At the ML-r2SCAN+rVV10 level, the (100) surface of TlGaSe2 [I4/mcm] (from the bulk band edges) shows a VBM depth below vacuum of 5.70 eV.
According to ML-DFT (r2SCAN), an isolated W solute atom in zirconium [P6<sub>3</sub>/mmc] has a solution enthalpy referenced to the pure solute element of 1.41 eV.
According to ML-DFT (r2SCAN), amorphous SiO<sub>2</sub>/HfO<sub>2</sub> with a mixed-oxide dipole layer (75% Ac, 25% Hg) (remark: a learned potential made the glass; this method failed a lab check; the HfO2 is largely crystalline) has a V<sub>t</sub> shift of -0.781 V.
At the ML-DFT (r2SCAN) level, ZnTa2Br7 [Fd-3m] shows a formation energy from the elements of -0.93 eV/atom.